| Crystal | Symmetry | System | Method | Remark | Result |
|---|---|---|---|---|---|
| AgZn2AlTe4 | I-42m | Te vacancy | ML-DD-RSH-CAM | further charges may be stable | transition level above valence band (0/-1) 1.58 eV |
| monoclinic CaGa4O7 (20-1) deposited on monoclinic BiVO4 (010) | - | - | ML-r²SCAN+rVV10 with HSE06 band edges | - | valence offset (film less substrate) -0.39 eV |
| MnPt4Ga | P-1 | (01-1) surface | ML-DFT-r2SCAN | - | work function 5.07 eV |
| P63/m Nb3Se4(10-10) on P-1 HfZrO4(001) [baddeleyite (001)] | - | - | ML-r²SCAN+rVV10 with HSE06 band edges | this method failed a lab check | electron barrier 1.02 eV |